Estimated by a model fitted to DFT

Calculations on W replacing Al complexed with Sn replacing Al in corundum (aluminum(III) oxide) with estimated HSE06 (remark: shallow levels aren't counted) yield a transition level above valence band (+2/+1) of 4.75 eV.
With ML-estimated HSE06, we obtain for substitutional Y complexed with substitutional As in cubic diamond (carbon) (remark: shallow levels aren't counted) a transition level above valence band (+2/+1) of 1.34 eV.
With estimated HSE06, we obtain for a vacancy on the Zn sublattice complexed with Zr replacing Zn in indium gallium zinc oxide [P2/m, no. 10] (ordered alloy) (remark: shallow levels aren't counted) a transition level above valence band (+1/0) of 0.62 eV.
With estimated HSE06, we obtain for Si replacing Hf complexed with S replacing O in polar orthorhombic hafnium(IV) oxide [Pca21, no. 29] (remark: shallow levels aren't counted) a transition level above valence band (+6/+4) of 1.01 eV.
With surrogate HSE06, we obtain for Sb on Ga's site next to a vacancy of O in beta-Ga2O3 [C2/m] (remark: shallow levels aren't counted) a transition level above valence band (+4/+2) of 1.5 eV.
With ML-estimated HSE06, we obtain for Ti replacing Hf complexed with Sb replacing Zr in ordered Hf0.5Zr0.5O2 [Pc, no. 7] (ordered alloy) (remark: shallow levels aren't counted) a transition level above valence band (+1/0) of 3.57 eV.
Calculations on a N interstitial defect complexed with substitutional Sb in diamond-cubic germanium with ML-HSE06 (remark: shallow levels aren't counted) yield a transition level above valence band (+2/+1) of 0.01 eV.
Calculations on a Si antisite on the C site complexed with Au replacing Si in 4H-carborundum [P63mc, no. 186] with ML-estimated HSE06 (remark: shallow levels aren't counted) yield a transition level above valence band (-1/-2) of 2.34 eV.